Estimated by a model fitted to DFT

crystalline InGaZnO4, with Ga and Zn ordered in rows, Ta_Zn-Mn_i pair by estimated HSE06 (remark: shallow levels aren't counted) => transition level below conduction band (+4/+3) 1.28 eV
silicon, C_i defect directly beside a single Zr atom replacing Si by surrogate HSE06 (remark: shallow levels aren't counted) => charge transition level (0/-1) below the conduction band minimum 0.12 eV